{"compound": "Bi2Te3·4H2O", "space_group": "Cm", "method": "ML-r²SCANh", "estimated least direct gap [eV]": 2.2}
{"compound": "CeK2RbF6", "space_group": "R3", "method": "ML-HSE06", "estimated least direct gap [eV]": 4.0}
{"compound": "C14H14BrN", "space_group": "P-1", "method": "ML-HSE06", "estimated least direct gap [eV]": 4.3}
{"compound": "ScY2Pr3Te3O18", "space_group": "P-1", "method": "ML-r2SCAN", "remark": "4f levels left out", "estimated least direct gap [eV]": 3.5}
{"compound": "Ba2Si2Te", "space_group": "I-42d", "method": "ML-r²SCAN+rVV10", "estimated least direct gap [eV]": 1.3}
{"compound": "W2Mo4Ga3V3O24", "space_group": "P1", "method": "ML-r²SCAN+U", "estimated least direct gap [eV]": 1.1}
{"compound": "RhAsCl2", "space_group": "P3m1", "method": "ML-r²SCAN+rVV10", "estimated least direct gap [eV]": 2.2}
{"compound": "CoHfF6", "space_group": "R-3m", "method": "ML-r²SCAN+U", "estimated least direct gap [eV]": 4.1}
{"compound": "Rb2ZnMgF6", "space_group": "Fm-3m", "method": "ML-r2SCAN", "estimated least direct gap [eV]": 6.6}
{"compound": "Al2NiO5", "space_group": "P21/m", "method": "ML-r²SCAN+U", "estimated least direct gap [eV]": 1.1}
{"compound": "GeTe2", "space_group": "I213", "method": "ML-HSE06", "estimated least direct gap [eV]": 1.4}
{"compound": "BiIn3KCs3S8", "space_group": "C2", "method": "ML-GW (G0W0 from r²SCAN)", "estimated least direct gap [eV]": 3.8}